SiP (C2/m), interstitial H by an ML model of the study of a defect (r2SCAN+rVV10, against HSE06's band edges) (remark: further charges may be stable) => defect's formation energy in mid-gap, under the growth that favours it 1.50 eV
CrP$_{2}$–β-Ga$_{2}$O$_{3}$ (100) interface by ML-r2SCAN with HSE06 band edges (remark: this method failed a lab check) => electron barrier 1.06 eV
Y$_{3}$Ge$_{5}$–ZnO (10$\bar{1}$0) interface by ML-r²SCAN => interface energy -2.72 J/m²
ZrMo$_{2}$ (110)/BaSnO$_{3}$ (100) Schottky contact, fit 3 by ML-r2SCAN+rVV10 with HSE06 band edges (remark: this method failed a lab check) => electron barrier -0.71 eV
SnAs$_{2}$O$_{5}$ (C2/c, #15), pair of As_Sn and Sn_As antisite defects, charge: 0 by ML-r²SCAN => energy to exchange two nearby atoms 1.87 eV
Sr$_{3}$Mn$_{2}$RuO$_{9}$ (P$\bar{3}$m1, #164) by ML-r2SCAN+U => bulk modulus 167 GPa
Rb$_{4}$V$_{2}$O$_{7}$ (C2/m, #12) by ML-r2SCAN+U => mean electron mass 6.5 m_e
Mn5Si3-type Ti$_{5}$Si$_{3}$ (10$\bar{1}$0)/Al$_{3}$Sc (111) interface by ML-r2SCAN+rVV10 (remark: this method failed a lab check) => work of separation 2.83 J/m²
Ag (100)/1L ZrSe$_{2}$ by ML-r2SCAN+rVV10 with HSE06 band edges (remark: this method failed a lab check) => electron barrier 0.23 eV
Al2Te3 (Imm2) by ML-r2SCAN+rVV10 (remark: without LO-TO splitting) => top optical phonon 369 cm-1
film of Pd$_{4}$S (100) on BaZnF$_{4}$ (010) by ML-r2SCAN+rVV10 (remark: this method failed a lab check) => work of separation 0.64 J/m²
NaSbF$_{6}$(01$\bar{1}$2) slab (R$\bar{3}$, #148), from the bulk band edges by ML-HSE => ionization energy 11.75 eV
Ca$_{5}$Y$_{7}$Fe$_{7}$Co$_{14}$Ge$_{3}$(30$\bar{1}$) slab (P2, #3) by ML-RPBE => adsorption energy of C by RPBE 1.34 eV
La$_{2}$Mg$_{4}$CoIr (Amm2, #38) by ML-r²SCAN => bulk modulus 53 GPa
Sr$_{7}$H$_{9}$ClN$_{4}$O$_{4}$S (P$\bar{1}$, #2) by ML-r2SCAN+rVV10 => estimated band gap 3.28 eV
Sr$_{4}$V$_{4}$Ni$_{2}$AuIO$_{16}$ (Imm2, #44) by ML-r2SCAN+U => bulk modulus 81 GPa
SrMg$_{2}$SbSe$_{4}$ (I222, #23) by ML-r2SCAN+rVV10 => plasma frequency 1.69 eV
melt-quenched amorphous Sb$_{19}$Se$_{69}$S$_{12}$ by ML-r2SCAN+rVV10 (remark: a learned potential made the glass) => density 4.50 g/cm³
CdFe$_{2}$(SeO$_{4}$)$_{4}$(001) slab (P$\bar{1}$, #2) by ML-r²SCAN => adsorption energy of NO by r2SCAN 3.00 eV
Ca–ZnO (0001) interface by ML-r2SCAN with HSE06 band edges (remark: this method failed a lab check) => electron barrier -0.03 eV
amorphous Y74Fe26 oxide by ML-r2SCAN+rVV10 (remark: a learned potential made the glass) => density 5.16 g/cm³
MgRu$_{2}$B$_{2}$ (P4$_{2}$/mnm, #136) by ML-r²SCAN => shear modulus 90 GPa
melt-quenched amorphous Sn$_{27}$Si$_{8}$S$_{65}$ by an ML model of a learned potential => density 3.37 g/cm³
F-43m TiPtSn(110) on P63mc ZnO(0001)B, fit 2 by ML-r2SCAN+rVV10 (remark: this method failed a lab check) => work of separation 2.61 J/m²